These calculated values have been blurred a little, so none is exact.

Density functional theory with approximate r2SCAN meta-GGA puts the E$_{seg}$ (relative to bulk In$_{0.5}$Ga$_{0.5}$P) for substitutional Sn on the Al, Ga or In site at the In$_{0.5}$Al$_{0.5}$P/In$_{0.5}$Ga$_{0.5}$P(001) heterointerface (1.55·10¹⁴ at./cm²) at 0.1 eV.
According to approximate HSE06 hybrid DFT, the segregation energy relative to bulk germanium for F as an interstitial at the interface of GaAs on Ge(110) (1.46×10¹⁴ per cm²) equals -0.26 eV.
The approximate HSE06 hybrid DFT functional places the segregation energy relative to bulk germanium for interstitial O at the Ge/Si$_{0.25}$Ge$_{0.75}$(001) interface (1.59·10¹⁴ at./cm²) (remark: the alloy is an ordered stand-in) at -1.75 eV.
Our approximate HSE06 hybrid DFT estimate of the E$_{seg}$ (relative to bulk Si$_{0.25}$Ge$_{0.75}$) for Cl as an interstitial at the interface of Ge on Si0.25Ge0.75(001) (1.59×10¹⁴ per cm²) (remark: another sort of site lies lower; the alloy is an ordered stand-in) is 0.00 eV.
Q: What is the approximate r2SCAN meta-GGA E$_{seg}$ (relative to bulk Al$_{0.25}$Ga$_{0.75}$As) for Te_As at the Al$_{0.25}$Ga$_{0.75}$As/GaAs(001) interface (0.78·10¹⁴ at./cm²)? A: 0.0 eV.
The approximate HSE06 hybrid DFT value of the E$_{seg}$ (relative to bulk GaN) for As_N at the In$_{0.25}$Ga$_{0.75}$N/GaN(0001) interface (2.85·10¹⁴ at./cm²) is about -0.45 eV.
Applied to boron substituted for germanium or silicon at the interface of Ge grown on Si(001) (0.84·10¹⁴ at./cm²), approximate r2SCAN meta-GGA gives the segregation energy relative to bulk germanium as about 0.10 eV.
